Machine-learning estimates, not calculations

| Compound | Method | Remark | Work of separation [J/m²] |
|---|---|---|---|
| cubic Fe₃Si(100) grown on cubic LaAlO₃(110) | ML-r2SCAN+rVV10 | this method failed a lab check: work of separation | 1.9 |
| tetragonal WSi₂(001) grown on cubic CdTe(111)B | ML-r2SCAN+rVV10 | this method failed a lab check: work of separation | 0.8 |
| Pm-3m LaPb3(110) on I-42d AgGaTe2(110) | ML-r2SCAN+rVV10 | this method failed a lab check: work of separation | 1 |
| orthorhombic CaAg(111) grown on trigonal SiTe₂(01-11) | ML-r2SCAN+rVV10 | - | 1.5 |
| hexagonal MgB₂(10-11) grown on cubic VIr₃(111) | ML-r2SCAN+rVV10 | - | 3.7 |
| cubic Pt(100) grown on orthorhombic CaSO₄(001) | ML-r2SCAN+rVV10 | this method failed a lab check: work of separation | 0.5 |
| cubic Ti₂C(100) grown on orthorhombic Ag₃Sn(001) | ML-r2SCAN+rVV10 | - | 2.3 |
| Pbam Ti9Se2(010) on P63mc CdSe(10-10) | ML-r2SCAN+rVV10 | this method failed a lab check: work of separation | 1.2 |
| cubic HfRu(100) grown on orthorhombic NiSi(011) | ML-r2SCAN+rVV10 | - | 4.6 |
| tetragonal TiAl(001) grown on hexagonal Hf₅Ge₃(0001) | ML-r2SCAN+rVV10 | - | 3.7 |
| tetragonal TiAl(110) grown on cubic LaPt₂(111) | ML-r2SCAN+rVV10 | - | 2.8 |
| cubic HoRh(111) grown on rhombohedral NaHoS₂(0001) | ML-r2SCAN+rVV10 | this method failed a lab check: work of separation | 1.3 |
| Pmn21 WTe2(001) on Cmcm Ca3VN3(001) | ML-r2SCAN+rVV10 | this method failed a lab check: work of separation | 0.9 |
| cubic HoMg(100) grown on monoclinic CaAl₄O₇(11-1) | ML-r2SCAN+rVV10 | this method failed a lab check: work of separation | 2.8 |
| cubic NdSe(100) grown on trigonal MgI₂(0001) | ML-r2SCAN+rVV10 | this method failed a lab check: work of separation | 0.3 |
| Pm-3m SmRh(100) on I4/mmm Hf3Te2(001) | ML-r2SCAN+rVV10 | - | 1.5 |
| I4/m Ga2Te5(121) on R-3m CuGaO2(01-12) | ML-r2SCAN+rVV10 | - | 0.6 |
| PbF₂(110) (fluorite type)/Ce(111) interface | ML-r2SCAN+rVV10 | this method failed a lab check: a work of adhesion's change between two substrates | 2.2 |
| cubic YH₂(110) grown on hexagonal ScB₂(11-20) | ML-r2SCAN+rVV10 | - | 2.9 |
| orthorhombic ThS₂(011) grown on orthorhombic Sr₃GeO(100) | ML-r2SCAN+rVV10 | - | 1.1 |
| cubic ZrO₂(110) grown on monoclinic CaAl₄O₇(110) | ML-r2SCAN+rVV10 | - | 2.1 |
| P4/mmm MnGa(001) on Pnma PtSi(101) | ML-r2SCAN+rVV10 | - | 3.5 |
| Pnma Co2Si(001) on P63/m Ti3Se4(10-10) | ML-r2SCAN+rVV10 | - | 2.5 |
| orthorhombic ZrSi(001) grown on cubic YMg(110) | ML-r2SCAN+rVV10 | - | 2.1 |
| tetragonal TiGa₃(001) grown on rhombohedral RbHoSe₂(10-14) | ML-r2SCAN+rVV10 | this method failed a lab check: work of separation | 0.9 |
| cubic ZrC(100) grown on cubic Rb₂O(111) | ML-r2SCAN+rVV10 | this method failed a lab check: work of separation | 0.4 |
| P-421c Pd4S(100) on Cmce P(010) | ML-r2SCAN+rVV10 | this method failed a lab check: work of separation | 2.1 |
| cubic Ta(110) grown on hexagonal LaGa₂(0001) | ML-r2SCAN+rVV10 | - | 3.6 |
| orthorhombic BaAg₂(011) grown on orthorhombic Sr₂In₂O₅(100) | ML-r2SCAN+rVV10 | this method failed a lab check: work of separation | 2.5 |
| hexagonal Sr(10-10) grown on orthorhombic Y₄C₅(010) | ML-r2SCAN+rVV10 | - | 1.8 |
| cubic Au(111) grown on cubic K₃AuO(110) | ML-r2SCAN+rVV10 | this method failed a lab check: work of separation | 0.6 |
| tetragonal PaAs₂(001) grown on tetragonal CdSnP₂(100) | ML-r2SCAN+rVV10 | this method failed a lab check: work of separation | 1.1 |